Formula	Method	Remark	E_c(second layer) - E_c(first layer) [eV]
In₀.₇₅Ga₀.₂₅As₀.₈₁₂₅P₀.₁₈₇₅–InₓGa₁₋ₓAs (x = 0.625) heterointerface on Al₀.₈₇₅Ga₀.₁₂₅Sb(001)	ML-HSE06 + spin-orbit coupling	this method failed a lab check	-0.1
In0.4375Al0.125Ga0.4375As/ZnS0.1875Se0.75Te0.0625 on InP(001)	ML-HSE06 + spin-orbit coupling	this method failed a lab check	0.4
InₓGa₁₋ₓP (x = 0.0625)–GaAs heterointerface on AlP(110)	ML-HSE06 + spin-orbit coupling	this method failed a lab check	-0.2
In0.6875Al0.3125P/Si on Ge(110)	ML-HSE06 + spin-orbit coupling	this method failed a lab check	-0.5